# Values estimated by a neural network for materials that may not exist (not simulated directly)

ML-r²SCAN+rVV10 shifted to the HSE06 gap gives Tl2Pb2ZrN6 (C2/m) a lowest photon energy with direct absorption coefficient α_dir ≥ 10 μm⁻¹ of 1.87 eV.

ML-r²SCAN+rVV10 shifted to the HSE06 gap gives Ca2GaSbTe5 (No. 36) a lowest photon energy with direct absorption coefficient α_dir ≥ 10 μm⁻¹ of 1.85 eV.

ML-r²SCAN shifted to the HSE06 gap predicts that Li5SbS3I2 (No. 58) has a lowest photon energy with direct absorption coefficient α_dir ≥ 10 μm⁻¹ of 4.01 eV.

ML-r²SCAN shifted to the HSE06 gap gives Rb2Cr2O7 (P-1) a lowest photon energy with direct absorption coefficient α_dir ≥ 10 μm⁻¹ of 4.34 eV.

ML-r²SCAN shifted to the HSE06 gap gives TlAgSrF6 (No. 102) a lowest photon energy with direct absorption coefficient α_dir ≥ 10 μm⁻¹ of 3.85 eV.

ML-r²SCAN+rVV10 shifted to the HSE06 gap gives Cs2TcBr5Cl (No. 107) a lowest photon energy with direct absorption coefficient α_dir ≥ 10 μm⁻¹ of 3.04 eV.

ML-r²SCAN shifted to the HSE06 gap predicts that In2ZnGe2O6 (No. 43) has a lowest photon energy with direct absorption coefficient α_dir ≥ 10 μm⁻¹ of 2.68 eV.

ML-r²SCAN shifted to the HSE06 gap predicts that PbTa2O6 (No. 164) has a lowest photon energy with direct absorption coefficient α_dir ≥ 10 μm⁻¹ of 4.93 eV.

ML-r²SCAN shifted to the HSE06 gap gives Ba4Bi3SbSi12 (No. 1) a lowest photon energy with direct absorption coefficient α_dir ≥ 10 μm⁻¹ of 1.62 eV.

ML-r²SCAN+rVV10 shifted to the HSE06 gap predicts that Fr6Te2Se (No. 71) has a lowest photon energy with direct absorption coefficient α_dir ≥ 10 μm⁻¹ of 3.24 eV.

ML-r²SCAN shifted to the HSE06 gap gives Ag2PdF6 (No. 162) a lowest photon energy with direct absorption coefficient α_dir ≥ 10 μm⁻¹ of 2.49 eV.

ML-r²SCAN+rVV10 shifted to the HSE06 gap gives C13H13BrNaN2O2 (No. 8) a lowest photon energy with direct absorption coefficient α_dir ≥ 10 μm⁻¹ of 3.42 eV.